{"formula": "MgHf₃ZrN₅", "sg": "Cm, no. 8", "xc": "ML-r²SCAN", "remark": "without LO-TO splitting", "highest Γ-point phonon frequency [cm^-1]": 592}
{"formula": "AcThPaO6", "sg": "Imm2", "xc": "ML-r²SCAN+U", "remark": "without LO-TO splitting", "highest Γ-point phonon frequency [cm^-1]": 600}